Estimates, from a fitted model

Columns: ML-estimated fundamental band gap [eV]; ML-estimated volume per atom [Å³]; ML-estimated θ_D [kelvins]; ML-estimated bulk modulus K [GPa]; ML-estimated relative permittivity
K2Cd3(Al4O7)4: 5.3 12.65 530 116 8.1
CsSbHg0.08Cd0.92Te3: 1.1 38.0 120 15.5 15.8
Sn0.15Ge0.85Se [#62]: 1.1 23.9 208 33.7 26.2
Cs0.95K0.05Cu2TeS6: 1.8 24.4 215 26.5 10.2
InGa3Sb4: 0.51 29.8 248 53 16.2
SnHg3PAuS8: 1.9 23.6 166 33.9 18.5
Zr2TlBiSe6: 0.80 27.3 176 33.2 45.1
calcium metaplumbate: 2.3 13.69 380 130 18.0
Rb2TiTl2Se4: 1.7 32.2 133 18.2 13.2
BaOHI0.97Cl0.03: 5.0 24.5 153 24.4 8.3
Eu0.2Ba2.8SnSb2Se8: 1.1 30.2 184 35.0 34.4
Ca0.7Co0.3F2: 5.0 13.01 471 80 7.7
CsBi7Te11: 0.19 35.1 149 32.1 98
Ag0.7Tl0.3Sb3S5: 1.4 24.3 189 28.9 58
Cd0.15Mg1.85Sn [#225]: 0.33 25.7 302 41.4 24.8
CeNaSe4: 1.4 26.5 201 34.4 13.6
GeCu2S0.77Se2.23: 1.1 20.8 261 69 14.2
Sr3GaS4Cl: 3.7 24.5 274 46.9 11.6
Cs3Cu20S13: 1.3 18.05 238 55 12.6
K2ZnSn2Se5.88S0.12: 2.0 29.8 164 18.8 9.7
CsSn0.52Ge0.48Br3: 2.0 37.4 139 16.9 20.0
K0.2Rb0.8TbSe4: 1.7 28.5 201 34.8 11.1
VSr2SmO6 [P-1]: 2.9 15.00 387 99 16.0
CsPb2Cl3.02Br1.98: 4.1 31.5 126 15.9 23.2
V2Bi4S11: 0.8 22.6 203 36.0 43.2
CrBi2I2S1.65O9.35: 2.2 17.33 226 38.0 11.8
Na2Sr(CO3)2: 6.1 12.56 385 49.6 7.4
InSb0.23As0.77: 0.21 29.2 234 56 15.5
KCeCdSe3: 2.3 30.0 182 28.2 10.6
Ga6WS12: 2.6 22.9 255 32.3 9.8
FeCl3O9: 3.0 14.56 266 22.8 6.4
Li0.5GePb1.75S3.3O0.7: 2.3 22.9 201 34.4 30.5